Estimates, from a fitted model

# ML-estimated second-order elastic constant C11 [GPa]; ML-estimated average atomic volume [Å³]; ML-estimated Debye temperature [kelvin]; ML-estimated shear modulus [GPa]; ML-estimated melting temperature T_m [K]
Ta0.08Sb0.044Al0.836Ni3.04 240, 11.55, 453, 80, 1500
Ta3Si 340, 16.65, 283, 100, 2600
ZnPt2 310, 14.64, 268, 69, 1600
Fe0.55Mn0.45 160, 12.16, 429, 73, 1500
AgBBr4 20, 28.2, 116, 5.3, 420
RbNiCl2.94F0.06 39, 24.6, 202, 11, 960
HB 16, 10.14, 373, 7.7, 310
KSrF3 90, 18.83, 336, 23, 1400
NdCo4Sb12 180, 22.4, 297, 58, 1200
DyTi8S4 220, 16.37, 410, 66, 2000
Sr0.95Ca0.05IF 64, 26.2, 193, 16, 1100
NdO4As12 80, 21.7, 244, 22, 1000
Fe0.82Co0.18 230, 11.77, 449, 78, 1700
F2 6.3, 15.15, 157, 3.5, 78
VGe2 (P6_422, No. 181) 260, 14.87, 499, 110, 1500
Zr0.8Y0.2O1.909 340, 12.05, 557, 90, 2400
Ru2Si2Sr 210, 18.12, 338, 63, 1800
Al3In3Ga2P8 130, 22.2, 389, 42, 1500
CsMgBr3 28, 33.1, 137, 7.1, 810
LaO6 59, 14.86, 269, 15, 730
Ca3Ag11Au2 110, 19.95, 205, 24, 1100
LiZnF3 140, 10.26, 464, 39, 1000
Ho0.94Gd0.06 75, 31.1, 186, 26, 1600
Fe0.06Ni0.94 260, 10.96, 463, 80, 1600